To the reader: each result here is what a machine-learned model estimates the named functional would give, not a calculation or measurement. Some random noise has been added.

At the ML-HSE06 level, the interstitial trapping energy (energy before capture minus energy after, neutral charge states throughout) for the defect in α-germanium made by adding an extra Mn atom between lattice sites to the dopant-decorated vacancy Bi3V is 0.8 eV.
For a pair made of a Ni-for-Si substitution and a Cu-for-Si substitution in zinc-blende SiGe (ordered alloy phase), the association energy for neutral defects (energy cost of separating the pair) at the ML-HSE06 level of theory is about 0.34 eV.
The ML-HSE06 prediction for the trap binding energy (last interstitial only, all species neutral, positive if trapped) of diamond cubic Si (Fd-3m) containing the Hf interstitial attached to the vacancy-centred B2V cluster is 4.7 eV.
In the case of a cluster of two Si and two P substituted next to a vacancy in diamond-cubic Ge (#227), the total binding energy (fully separated minus clustered, neutral charge states throughout) from ML-HSE06 is 3.09 eV.
Density functional theory with ML-HSE06 puts the binding energy (positive if they attract) (between neutral defects) for Cu on Ge's site next to interstitial H in diamond-cubic Ge (Fd-3m) at about 1.7 eV.
Based on ML-HSE06, the complex binding energy (neutral pair from neutral constituents, positive means attraction) for a complex of a Se-on-Si substitution and a Pt-on-Ge substitution in zinc-blende SiGe (alloy with ordered site occupancy) is estimated at 1.51 eV.
The table lists the ML-HSE06 binding energy of the complex (neutral defects, isolated defects minus complex) for the complex formed by rhenium at a substitutional site and an interstitial sulfur atom (Re_Ge–Sᵢ) in α-germanium as about 1.6 eV.
The incremental binding energy (separate cluster and interstitial minus the combined complex, all neutral) for an interstitial N atom held at the B2V cluster in α-Ge, according to ML-HSE06, is 3.6 eV.
Within ML-HSE06, the association energy (energy cost of separating the pair) for neutral defects for a nearest-neighbor C_Si–Y_Si pair in zinc-blende SiGe (an ordered alloy) comes to 0.9 eV.
When a vacant site bordered by one Te and one Ga in substitutional positions in diamond-cubic Ge (Fd-3m) is treated with ML-HSE06, the cluster binding energy (isolated neutral vacancy and dopants minus the neutral cluster) is 3.6 eV.
Using ML-HSE06, we find that the Eb (energy cost of separating the pair) for neutral defects for the (Re_Ge–Hf_Ge) defect complex in Ge is 1.3 eV.
